# Predictions of a model fitted to DFT for real and hypothetical materials (not simulated directly)

| formula | space group | functional | remark | predicted band gap [eV] |
|---|---|---|---|---|
| Ga₄Ni₃Zn | Im-3m, no. 229 | ML-HSE06 | - | 0.00 |
| Pt₆PbO₈ | P6₃/mmc, no. 194 | ML-HSE06 | - | 0.59 |
| CsCZnH₆ | P312, no. 149 | ML-HSE06 | - | 4.30 |
| ClSi₂ | P2₁/c, no. 14 | ML-HSE06 | - | 1.56 |
| BeAl2GeAs4 | I-42m | ML-HSE06 | - | 1.34 |
| Dy4Tm4UTiGa14O36 | Pm | ML-DD-r²SCANH with spin-orbit coupling | 4f levels left out | 2.52 |
| Ti2ZrO6 | Cmmm | ML-HSE06 | - | 3.46 |
| GaNiY₂O₆ | P2₁/c, no. 14 | ML-HSE06 | - | 2.10 |
| Zr₃Au₈S₁₃ | R3, no. 146 | ML-HSE06 | - | 0.00 |
| InF₃ | R-3c, no. 167 | ML-G0W0 with spin-orbit coupling | - | 8.63 |
| Bi₂Sc₄Ca₃O₁₂ | P-1, no. 2 | ML-HSE06 | - | 3.72 |
| Ga₂Sc₉LuO₃ | I4₁md, no. 109 | ML-HSE06 | - | 0.00 |
| SnBa₂O₂S₂ | I4/mmm, no. 139 | ML-HSE06 | - | 1.68 |
| Ba2LaSbO6 | C2/m | ML-HSE06 | - | 5.64 |
| C₈H₁₀S₂Cl₄N₆O₂Pd | P-1, no. 2 | ML-HSE06 | - | 3.15 |
| Be2TaN3 | Cmc21 | ML-GW (G0W0@r²SCAN) | - | 4.01 |
| BiKSe₂ | I4₁/amd, no. 141 | ML-HSE06 | - | 1.20 |
| RaTc2O8 | C2/m | ML-HSE06 | - | 4.60 |
| LiBe₅NO₂F₁₂ | P1, no. 1 | ML-HSE06 | - | 5.32 |
| Ca2YNbO6 | Fm-3m | ML-G0W0 with spin-orbit coupling | - | 5.00 |
| ThMg₂Ca₂Ge₃O₁₂ | Ibca, no. 73 | ML-HSE06 | - | 5.06 |
| Na3Y7Ge2S8 | R3m | ML-HSE06 | - | 0.16 |
| Hg₂TeAuS₄ | P-6m2, no. 187 | ML-HSE06 | - | 0.00 |
| Mo₃CuTmGd₂O₁₄ | R3m, no. 160 | ML-HSE06 | 4f levels left out | 2.33 |